Estimates, from a fitted model

Columns: ML-estimated mean atomic volume [Å³]; ML-estimated Debye temperature [kelvin]; ML-estimated thermal conductivity [W/(m K)]; ML-estimated Young's modulus [GPa]
MnAg3S6 (P6_322, #182): 20 207 0.9 42
TiAsOCl7: 27 168 1.0 15
FeTa2Cl12 (P-1, #2): 25 159 1.1 21
LiTb5In4Au5: 22 218 13 100
MnGdSe: 22 249 2.4 90
Ca7TaSi2N9: 14.2 497 3.0 140
CdCuS2O6 (P2_1/c, #14): 13.5 304 2.0 52
SnS2O3Br8: 29 125 0.77 13